Machine-learning estimates, not calculations

## α-Ga(111)/tetragonal MgF2(110)
ML-r2SCAN+rVV10 results
remark: this method failed a lab check: work of separation
ideal work of separation: 0.5 J m-2

## Al(001)/BaO-terminated BaTiO3(001)
ML-r2SCAN+rVV10 results
remark: this method failed a lab check: a work of adhesion's change between two substrates
ideal work of separation: 0.6 J m-2

## face-centered cubic Th(110)/orthorhombic Sr2SnS4(100)
ML-r2SCAN+rVV10 results
remark: this method failed a lab check: work of separation
ideal work of separation: 2.1 J m-2

## trigonal Ta2C(10-10)/cubic NaBr(100)
ML-r2SCAN+rVV10 results
remark: this method failed a lab check: work of separation
ideal work of separation: 0.9 J m-2

## tetragonal Cu2HgSiTe4(001)/tetragonal Ba2CaWO6(001)
ML-r2SCAN+rVV10 results
ideal work of separation: 1 J m-2

## hexagonal ZnO(10-10)/trigonal Hf2N2S(0001)
ML-r2SCAN+rVV10 results
ideal work of separation: 1.8 J m-2

## Fm-3m PrN(100) on P4mm BaTiO3(100)
ML-r2SCAN+rVV10 results
ideal work of separation: 1.5 J m-2

## face-centered cubic Rh(100)/CuAu-I-type MnPt(001)
ML-r2SCAN+rVV10 results
ideal work of separation: 5.1 J m-2

## half-Heusler TaRuSb(110)/cubic HgF2(111)
ML-r2SCAN+rVV10 results
ideal work of separation: 2.8 J m-2

## cubic C(111)/trigonal CaSb2O6(11-20)
ML-r2SCAN+rVV10 results
ideal work of separation: 3.9 J m-2

## trigonal GeO2(10-10)/cubic K2SiF6(111)
ML-r2SCAN+rVV10 results
ideal work of separation: 0.5 J m-2

## rhombohedral MoB2(01-12)/tetragonal MnIr(110)
ML-r2SCAN+rVV10 results
ideal work of separation: 4.1 J m-2

## C2/m HgCdO2(11-1) on Fd-3m C(111)
ML-r2SCAN+rVV10 results
ideal work of separation: 2.1 J m-2

## cubic Fe4N(100)/rhombohedral AlF3(11-20)
ML-r2SCAN+rVV10 results
remark: this method failed a lab check: work of separation
ideal work of separation: 0.9 J m-2

## cubic ScSb(100)/cubic ScNiSb(100)
ML-r2SCAN+rVV10 results
remark: this method failed a lab check: work of separation
ideal work of separation: 2.4 J m-2

## hexagonal MoP(10-11)/orthorhombic MgGeN2(100)
ML-r2SCAN+rVV10 results
remark: this method failed a lab check: work of separation
ideal work of separation: 2.5 J m-2